Compound  Space group  Case  Theory  Remark  Result
Nd3Gd5O12  #24  -  ML-r2SCAN and HSE06  -  total (electronic + ionic) dielectric constant 14.2
Ta4Sb2Pb6O21  #152  at 300 K  ML-r²SCAN  -  phonon thermal conductivity of the isotopically pure crystal 1.02 W/mK
V3Si/4H-SiC(000-1) Schottky contact  -  -  ML-r²SCAN  -  interfacial energy σ 1.97 J/m^2
BaGaSbO5  C2/c  -  ML-HSE  -  high-frequency dielectric constant ε∞ 3.47
Ba2OTe  #129  F_O, in the growth that favours it most  ML-r2SCAN+rVV10 with HSE06 band edges  further charges may be stable  ΔHf (EF = E_VBM + Eg/2) -1.22 eV
C15H17F2NO  #2  (100) slab, from the bulk band edges  ML-HSE  -  ionization energy 6.08 eV
Ga0.6875In0.3125Sb–In0.4375Al0.4375Ga0.125Sb heterointerface, strained to ZnTe (001)  -  -  ML-HSE06 + spin-orbit coupling  this method failed a lab check  conduction band offset of In0.4375Al0.4375Ga0.125Sb with respect to In0.3125Ga0.6875Sb 0.40 eV
Li3Bi2Br9  P-3m1  (10-11) surface, from the bulk band edges  ML-HSE  -  ionization energy 7.19 eV
Mn3Cr3S8  #166  (0001) slab  ML-r2SCAN+rVV10  -  surface energy γ 0.95 J/m^2
LaO2  #139  -  ML-r²SCAN  -  total (electronic + ionic) dielectric constant 18.8
Zr9Ta14Ti9N48  #139  -  ML-r²SCAN  -  bulk modulus K 250 GPa
RaCeV5O12  #12  -  ML-r2SCAN+U  -  elastic shear modulus 52 GPa